ML estimates for possibly hypothetical materials (not simulated directly):

With ML-DD-RSH-CAM, we obtain for As on Al's site in AlAs (F-43m) (remark: further charges may be stable) a (+1/0) level relative to the valence band maximum of 1.28 eV.